Neural-network predictions for materials that may not exist (not first-principles results)

Crystal  Space group  Theory  Mean longitudinal polar phonon [meV]
Tl2IrF6  #164  ML-r2SCAN  18.2
BeGeS2  #122  ML-r2SCAN  41.4